Estimates for ideal, clean interfaces

compound & functional & remark & ideal work of separation [J m-2] \\
\hline
film of Ni₃P(110) [I4̄] on TiIr₃(110) [Pm3̄m] & ML-predicted r2SCAN+rVV10 & - & 3.7 \\
film of Ta₅B₆(010) [Cmmm] on Th(100) [Fm3̄m] & ML-predicted r2SCAN+rVV10 & - & 3.83 \\
film of BaNb₄O₆(001) [P4/mmm] on TiAlN₂(001) [P4/mmm] [rock salt (100)] & ML-predicted r2SCAN+rVV10 & - & 3.04 \\
film of YRh₂(111) [Fd3̄m] on YIr₂(111) [Fd3̄m] & ML-predicted r2SCAN+rVV10 & - & 4.95 \\
film of ZrAl₃(001) [I4/mmm] on TaB(010) [Cmcm] & ML-predicted r2SCAN+rVV10 & - & 4.07 \\
CuAu(101) on B-ended TiB2(0001) (aluminium diboride structure) & ML-predicted r2SCAN+rVV10 & this method has passed no lab check, and failed one on pairs that react & 3.31 \\
Na(110)/NiGe(111) (MnP type) interface & ML-predicted r2SCAN+rVV10 & this method has passed no lab check, and failed one on pairs that react & 1.3 \\
film of TaMoN(001) [P4/nmm] on Nb(110) [Im3̄m] & ML-predicted r2SCAN+rVV10 & - & 2.73 \\
film of CaCd₂As₂(0001) [P3̄m1] on Sb₂Te₂Se(0001) [R3̄m] & ML-predicted r2SCAN+rVV10 & - & 0.51 \\
film of Cr₂AlC(0001) [P6₃/mmc] on YGa₂(112̄0) [P6/mmm] & ML-predicted r2SCAN+rVV10 & - & 3.83 \\
Pm-3m LuMg(110) on Fm-3m Au(111) & ML-predicted r2SCAN+rVV10 & - & 3.51 \\
Nb(110)/SrVO₃(110) (cubic perovskite type) interface & ML-predicted r2SCAN+rVV10 & this method has passed no lab check, and failed one on pairs that react & 2.57 \\
Ca(111) on MoSi2(110) (molybdenum disilicide structure) & ML-predicted r2SCAN+rVV10 & this method has passed no lab check, and failed one on pairs that react & 1.97 \\
film of ScSb(100) [Fm3̄m] on LaPb₃(110) [Pm3̄m] & ML-predicted r2SCAN+rVV10 & - & 1 \\
film of Pd₃S(001) [Cmcm] on Cr₃C(010) [Pnma] & ML-predicted r2SCAN+rVV10 & - & 4.3 \\
P-6m2 TaN(10-10) on P4/mbm Nb3B2(111) & ML-predicted r2SCAN+rVV10 & - & 3.33 \\
Ibam Ti6Ge5(010) on P2/c YTaO4(001) & ML-predicted r2SCAN+rVV10 & this method failed a lab check: work of separation & 1.39 \\
film of BN(110) [F4̄3m] on GdTaO₄(001) [P2/c] & ML-predicted r2SCAN+rVV10 & - & 1.57 \\
Rh(001)/PtCoO₂(112̄0) (delafossite type) interface & ML-predicted r2SCAN+rVV10 & this method has passed no lab check, and failed one on pairs that react & 2.99 \\
film of Ni₃Ge(111) [Pm3̄m] on Ca₂Si(100) [Pnma] & ML-predicted r2SCAN+rVV10 & this method failed a lab check: work of separation & 1.54 \\
film of ThNi₂(0001) [P6/mmm] on NaAlF₄(010) [Cmcm] & ML-predicted r2SCAN+rVV10 & this method failed a lab check: work of separation & 0.35 \\
film of PtSn(101̄0) [P6₃/mmc] on TaVO₅(100) [Pnma] & ML-predicted r2SCAN+rVV10 & this method failed a lab check: work of separation & 0.47 \\
Fm-3m Ni(100) on Pm-3n Mo3Si(111) & ML-predicted r2SCAN+rVV10 & - & 4.48 \\
film of InSb(111)A [F4̄3m] on K₂SiF₆(111) [Fm3̄m] & ML-predicted r2SCAN+rVV10 & - & 0.24 \\